| compound | symmetry | system | method | remark | result |
|---|---|---|---|---|---|
| cubic HfN(100)/tetragonal SrO2(001) interface | - | - | ML-r²SCAN+rVV10 | this method failed a lab check | work of separation W_sep 5.2 J m-2 |
| monoclinic PtGeS4 | C2/m, #12 | - | ML-r²SCAN and r²SCAN+rVV10 | - | ε(0) 14 |
| Y2Ru5Zn5 | Pmmm | Y and Ru on each other's sites, charge: 0 | ML-DFT-r2SCAN | - | energy required to interchange two atoms on nearby lattice sites 2.2 eV |
| cubic NiPtC6N6 | Fm-3m, #225 | - | ML-DFT-HSE06 | - | high-frequency dielectric constant 2.5 |
| In0.75Ga0.25As/In0.25Ga0.75As0.75Sb0.25 on GaAs(001) | - | - | ML-HSE06+SOC | this method failed a lab check | electron barrier from In0.75Ga0.25As into In0.25Ga0.75As0.75Sb0.25 0.4 eV |
| Tl(0001)/Zr-terminated SrZrO3(101) | - | - | ML-r²SCAN+rVV10 with HSE06 band edges | - | barrier height ΦBn 1.8 eV |
| β-Al0.75Sc0.25GaO3/β-Ga2O3 on β-Ga2O3(010) | - | - | an ML model of a dielectric-dependent hybrid+SOC | this method failed a lab check | electron barrier from β-Al0.75Sc0.25GaO3 into β-Ga2O3 -1.0 eV |
| trigonal CaMg2Bi2(0001)/B1 LiF(100) interface | - | - | ML-r²SCAN+rVV10 with HSE06 band edges | - | hole barrier from CaMg2Bi2 into LiF 7.0 eV |
| stack of two LuPS4 monolayers | - | - | ML-r²SCAN+rVV10 | this method failed a lab check | ideal work of separation 0.23 J m-2 |
| Ti0.56Nb0.33Bi0.11O2.11 glass | - | - | ML-r²SCAN with HSE06's shift | a learned potential made the glass; this method failed a lab check | estimated band gap energy by the Tauc method 3.9 eV |
| Ga0.375In0.625As–ZnTe heterointerface, (001) orientation, at the in-plane lattice constant of Hg0.5Mg0.5Se | - | - | ML-HSE06+SOC | this method failed a lab check | electron barrier from In0.625Ga0.375As into ZnTe 1.5 eV |
| monoclinic C17H15BrO | P2_1, #4 | - | ML-r²SCAN+rVV10 | - | mh* 9 mₑ |
| orthorhombic Ir5Ni3 | Cmmm, #65 | - | ML-DFT-PBEsol | - | bulk resistivity at room temperature 21 uOhm cm |
| NaSb0.25Ta0.75O3–NaSbO3 heterointerface, (001) orientation, at the in-plane lattice constant of SrTiO3 | - | - | an ML model of a dielectric-dependent hybrid+SOC | this method failed a lab check | electron barrier from NaTa0.75Sb0.25O3 into NaSbO3 -1.7 eV |
| Ge3In | P63/mmc | - | ML-DFT-r2SCAN | without LO-TO splitting | highest phonon wavenumber at q = 0 (without LO–TO splitting) 220 1/cm |
| SrBe3CdB8O32 | P21 | - | ML-r²SCANh | without LO-TO splitting | highest phonon wavenumber at q = 0 (without LO–TO splitting) 1630 1/cm |
| Mn3Co on amorphous Al2O3 | - | - | ML-DFT-r2SCAN | a learned potential made the glass; this method failed a lab check | effective gate work function φm,eff 4.3 eV |
| 1L-PdSe2/TaC(100) interface | - | - | ML-r²SCAN+rVV10 | - | unrelaxed work of separation W_sep 1.5 J m-2 |
| monoclinic Be8MgP6 | P2/m, #10 | phosphorus monovacancy (V_P) | ML-DD-RSH-CAM | further charges may be stable | (0/-1) charge transition level above the VBM 1.4 eV |
| trigonal CrLuSeO6 | P-31c, #163 | - | ML-DFT-r2SCAN | - | electron band mass 1.4 mₑ |
| Si0.375Ge0.625/Si0.8125Ge0.1875 on Si0.5Ge0.5(001) | - | - | ML-HSE06+SOC | this method failed a lab check | hole barrier from Si0.375Ge0.625 into Si0.8125Ge0.1875 0.3 eV |
| orthorhombic ordered K0.5Na1.5PbF6 | Pnma, #62 | - | ML-DFT-r2SCAN | - | mh* 18 mₑ |
| orthorhombic Mn2SrOTe2 | Pmmn, #59 | - | ML-DFT-HSE06 | - | high-frequency dielectric constant 6.0 |
| 1L-MoTe2/Ta2Se interface | - | - | ML-r²SCAN+rVV10 with HSE06 band edges | this method failed a lab check | barrier height ΦBn 0.3 eV |
| ClSe6Br3 | R-3c | - | ML-r²SCAN and r²SCAN+rVV10 | - | ε(0) 11 |
| hexagonal GaCo3Nb2 | P6_3/mmc, #194 | (10-10) face | ML-DFT-r2SCAN | - | work function 4.4 eV |
| Al0.75Ga0.25As0.875P0.125/In0.8125Al0.1875As0.25P0.75 on ZnS0.25Te0.75(110) | - | - | ML-HSE06+SOC | this method failed a lab check | electron barrier from Al0.75Ga0.25As0.875P0.125 into In0.8125Al0.1875As0.25P0.75 -0.3 eV |
| Ag3Lu in contact with Al2O3 | - | - | ML-DFT-r2SCAN | a learned potential made the glass; this method failed a lab check | effective gate work function φm,eff 3.7 eV |
| monoclinic GaZn11Zr | C2/m, #12 | - | ML-DFT-r2SCAN | - | estimated energy gap 0.0 eV |
| crystalline V3Pt in contact with Al2O3 | - | - | ML-DFT-r2SCAN | a learned potential made the glass | unrelaxed work of separation 3.1 J m-2 |
| triclinic ordered ZnSi0.6Ge0.4O3 | P1, #1 | (011) face, from the bulk band edges | ML-DFT-r2SCAN | - | ionization potential 7.9 eV |
| monoclinic Cr2Rb2O7 | C2/m, #12 | (11-1) face | ML-DFT-r2SCAN | - | γ_surf 0.2 J m-2 |